At the ML-r2SCAN shifted to the HSE06 gap level, cubic Cs$_{2}$AgLuF$_{6}$ in Fm$\bar{3}$m, No. 225 shows a direct absorption onset at α = 1 μm⁻¹ of 6.46 eV.
At the ML-r2SCAN meta-GGA level, PtSb2 in Pa-3 shows a small-sphere absorption in water over the 700–1350 nm range of 1.62 μm²/μm³.
According to ML-r2SCAN+rVV10 and HSE06, PbCu(TeO4)(OH)2 in P21/m has a maximum polar LO phonon wavenumber of 3743 1/cm.
At the ML-HSE06 hybrid DFT level, triclinic K$_{4}$(S$_{4}$)(SH)$_{2}$ in P1, No. 1 shows an electronic contribution to the polarizability of 17.4 Å³ per formula unit.
At the ML-r2SCAN meta-GGA level, La5Au2 in C2/c shows a min. plasma freq. of 1.65 eV.
According to ML-r2SCAN meta-GGA, hexagonal Y$_{12}$Zn$_{3}$In$_{9}$Co$_{2}$Ru$_{6}$Rh$_{4}$ in P$\bar{6}$2m, No. 189 has an interband part of Im ε(ω) at a photon energy of 3 eV of 13.6.
At the ML-r2SCAN meta-GGA level, monoclinic Ba$_{3}$In$_{2}$Sn$_{4}$S$_{4}$O$_{14}$ in C2/c, No. 15 shows a cohesive energy of 4.67 eV per atom.
At the ML-r2SCAN meta-GGA level, tetragonal CaVNiP$_{2}$ in I$\bar{4}$m2, No. 119 shows a ρ of 4.16 g/cm3.
According to ML-r2SCAN and r2SCAN+rVV10, trigonal ordered Mg$_{0.5}$Zn$_{0.5}$Te in P3m1, No. 156 has a maximum polar LO phonon wavenumber of 294 1/cm.
At the ML-r2SCAN+U level, K6Eu3V2O5F17 in P-1 shows a mean-field transition temperature T$_{MF}$ of 9.8 K.
At the ML-r2SCAN with HSE06 band edges level, Cu$_\text{Mg}$ in orthorhombic Mg$_{2}$SiS$_{4}$ in Pnma, No. 62 (remark: further charges may be stable) shows a donor ionization energy (1+/0) of 3.63 eV.
At the ML-r2SCAN meta-GGA level, monoclinic Sr$_{2}$AuGaN in P2$_{1}$/m, No. 11 shows an interband part of Im ε(ω) at a photon energy of 1 eV of 13.8.